According to ML-r2SCAN+rVV10, Rh(001) on Ti-ended CaTiO3(010) (orthorhombic perovskite structure) (remark: this method failed a lab check) has an interfacial cleavage energy of 1.84 J/m².
According to ML-r2SCAN+rVV10, an Ir(111)/rock salt-structured NbN(110) stack (remark: this method failed a lab check) has an interfacial cleavage energy of 4.25 J/m².
At the ML-r2SCAN+rVV10 level, Nb(110) on TaB(111) (CrB structure) (remark: this method failed a lab check) shows an interfacial cleavage energy of 4.82 J/m².
According to ML-r2SCAN+rVV10, Pt(001) on TaN-ended TaN(11−21) (ε-TaN structure) (remark: this method failed a lab check) has an interfacial cleavage energy of 4.12 J/m².
At the ML-r2SCAN+rVV10 level, a Rh(001)/anti-CdI2-structured Nb$_2$C(01−11) stack (remark: this method failed a lab check) shows an interfacial cleavage energy of 5.03 J/m².
At the ML-r2SCAN+rVV10 level, a Fe(110)/fluorite-structured NiSi$_2$(111) stack (remark: this method failed a lab check) shows an interfacial cleavage energy of 3.59 J/m².
According to ML-r2SCAN+rVV10, a RuAl(110)/δ-MoN-structured MoN(10−10) stack (remark: this method failed a lab check) has an interfacial cleavage energy of 3.23 J/m².
According to ML-r2SCAN+rVV10, a Co(0001)/cubic perovskite-structured SrMoO$_3$(110) stack (remark: this method failed a lab check) has an interfacial cleavage energy of 2.08 J/m².
According to ML-r2SCAN+rVV10, a Cd(0001)/bixbyite-structured Y$_2$O$_3$(110) stack (remark: this method failed a lab check) has an interfacial cleavage energy of 0.81 J/m².
According to ML-r2SCAN+rVV10, CuZn(110) on KBr(110) (rock salt structure) (remark: this method failed a lab check) has an interfacial cleavage energy of 0.36 J/m².
According to ML-r2SCAN+rVV10, a Cd(0001)/rock salt-structured HfC(110) stack (remark: this method failed a lab check) has an interfacial cleavage energy of 2.47 J/m².
According to ML-r2SCAN+rVV10, a Cu$_3$Au(111)/Ti-terminated 211 MAX-structured Ti$_2$AlC(0001) stack (remark: this method failed a lab check) has an interfacial cleavage energy of 4.18 J/m².
At the ML-r2SCAN+rVV10 level, a Cu(001)/ZrO$_2$(110) (polar orthorhombic hafnia type) stack (remark: this method failed a lab check) shows an interfacial cleavage energy of 1.40 J/m².
At the ML-r2SCAN+rVV10 level, a Ru(0001)/C(0001) (graphite type) stack (remark: this method failed a lab check) shows an interfacial cleavage energy of 0.87 J/m².
According to ML-r2SCAN+rVV10, a TiAl(101)/monoclinic tungsten trioxide-structured WO$_3$(001) stack (remark: this method failed a lab check) has an interfacial cleavage energy of 2.30 J/m².
According to ML-r2SCAN+rVV10, Li(110) on MgF2(101) (rutile structure) (remark: this method failed a lab check) has an interfacial cleavage energy of 0.67 J/m².
According to ML-r2SCAN+rVV10, a Bi(0001)/lithiophosphate-structured Li$_3$PO$_4$(110) stack (remark: this method failed a lab check) has an interfacial cleavage energy of 0.21 J/m².
At the ML-r2SCAN+rVV10 level, an Ir(001)/matlockite-structured LaOBr(001) stack (remark: this method failed a lab check) shows an interfacial cleavage energy of 0.65 J/m².
According to ML-r2SCAN+rVV10, Cr(110) on VC(001) (rock salt structure) (remark: this method failed a lab check) has an interfacial cleavage energy of 3.45 J/m².
At the ML-r2SCAN+rVV10 level, a Ti(0001)/Ru-terminated caesium chloride-structured RuSi(111) stack (remark: this method failed a lab check) shows an interfacial cleavage energy of 4.59 J/m².
At the ML-r2SCAN+rVV10 level, La(001) on WB(112) (α-MoB structure) (remark: this method failed a lab check) shows an interfacial cleavage energy of 3.01 J/m².
At the ML-r2SCAN+rVV10 level, an Al$_3$Sc(111)/TiO2-terminated cubic perovskite-structured BaTiO$_3$(001) stack (remark: this method failed a lab check) shows an interfacial cleavage energy of 1.74 J/m².
According to ML-r2SCAN+rVV10, a NiAl(110)/rutile-structured SnO$_2$(110) stack (remark: this method failed a lab check) has an interfacial cleavage energy of 1.79 J/m².
According to ML-r2SCAN+rVV10, a TiN(001)/ZrO$_2$(210) (polar orthorhombic hafnia type) stack (remark: this method failed a lab check) has an interfacial cleavage energy of 1.21 J/m².
At the ML-r2SCAN+rVV10 level, Co(0001) on CaF2(110) (fluorite structure) (remark: this method failed a lab check) shows an interfacial cleavage energy of 0.55 J/m².
At the ML-r2SCAN+rVV10 level, K(110) on VB(111) (CrB structure) (remark: this method failed a lab check) shows an interfacial cleavage energy of 1.16 J/m².
At the ML-r2SCAN+rVV10 level, Zn(0001) on Sn-ended SrSnO3(010) (orthorhombic perovskite structure) (remark: this method failed a lab check) shows an interfacial cleavage energy of 1.08 J/m².
At the ML-r2SCAN+rVV10 level, an Al$_3$Sc(111)/CrB-structured TaB(111) stack (remark: this method failed a lab check) shows an interfacial cleavage energy of 3.39 J/m².
According to ML-r2SCAN+rVV10, a Tl(0001)/anti-CdI2-structured Ta$_2$C(01−12) stack (remark: this method failed a lab check) has an interfacial cleavage energy of 2.10 J/m².
According to ML-r2SCAN+rVV10, a Fe(110)/CrB-structured NbB(111) stack (remark: this method failed a lab check) has an interfacial cleavage energy of 4.60 J/m².
At the ML-r2SCAN+rVV10 level, a Cu(111)/spinel-structured ZnAl$_2$O$_4$(001) stack (remark: this method failed a lab check) shows an interfacial cleavage energy of 0.87 J/m².
At the ML-r2SCAN+rVV10 level, a Ni(001)/β-NaFeO2-structured LiGaO$_2$(100) stack (remark: this method failed a lab check) shows an interfacial cleavage energy of 2.23 J/m².